Machine-learning estimates, not calculations

When I41md TaP(103) on Pnma SrZnO2(100) is calculated with ML-predicted r2SCAN+rVV10 (remark: this method failed a lab check: work of separation), the work of separation per unit area is 1.11 J m-2.

When NbRuSb(110) (F-43m) on cadmium tin phosphide (101) (I-42d) is calculated with ML-predicted r2SCAN+rVV10, the work of separation per unit area is 1.89 J m-2.

We ran ML-predicted r2SCAN+rVV10 on P-6m2 WC(10-10) on I-4 Cu2ZnGeTe4(001) (remark: this method failed a lab check: work of separation) and found that its work of separation per unit area is 1.17 J m-2.

When P6/mmm YSi2(10-11) on Cmc21 Ge2ON2(100) is calculated with ML-predicted r2SCAN+rVV10 (remark: this method failed a lab check: work of separation), the work of separation per unit area is 2.54 J m-2.